La3ZnCoRh3O14(01-12) slab (P3m1) / ML-DFT-r2SCAN / surface formation energy: 1.10 J/m2
Ge–Ge heterointerface on Si0.25Ge0.75(001) / ML-HSE06+SOC (remark: this method failed a lab check) / CBO (second layer relative to the first layer): 0.00 eV
CdTe (R3m), at 300 K / ML-r2SCAN+rVV10 / lattice thermal conductivity without isotope scattering: 4.0 W m⁻¹ K⁻¹
amorphous Ta60Ti31La9 oxide / ML-r2SCAN with HSE06's shift (remark: a learned potential made the glass; this method failed a lab check) / predicted optical band gap (Tauc): 4.36 eV
Bi2FeSbO7 (P-4) / ML-r2SCAN+U / compression modulus: 111 GPa
CuZr2O5 (P21) / ML-DFT-HSE06 / predicted band-gap energy: 3.29 eV
CrNi6Rh (I4/mmm) / ML-DFT-r2SCAN / intraband plasma frequency: 4.39 eV
SrBi2O4(201) slab (C2/m), from the bulk band edges / ML-DFT-HSE06 / IP: 5.56 eV
BaFeIO6 (P312) / ML-DFT-r2SCAN / effective mass (holes): 14.8 m0
Zr3Ge (P42/n) / ML-DFT-r2SCAN / resistivity ρ at 300 K: 187 micro-ohm cm
TbHfON (Cmc21) / ML-DFT-r2SCAN / ΔHf: -2.48 eV/atom
TlAgTiS3 (Cmcm) / ML-G0W0 with spin-orbit coupling / predicted band-gap energy: 0.97 eV